Surrogate-model predictions

diamond cubic elemental silicon, Au at a substitutional site adjacent to Mg at a substitutional site by ML-estimated HSE → association energy for Au_Si⁺ + Mg_Si⁰ ⇌ (Au_Si-Mg_Si)⁺ (> 0 is attractive) 2.06 eV